Estimates, from a fitted model

ML-estimated indentation hardness [GPa]:
SeZn₂ = 1.27
GdO₆ = 2.84
La0.75Ce0.25N0.94 = 10.9
LaNbTiMoW = 4.43
NiAgAs = 2.07
Sb₀.₉₆Bi₀.₀₄ (space group R3̄m, No. 166) = 0.65
Ba₃Tb₄S₉ = 2.77
Hf₂AsC = 9.0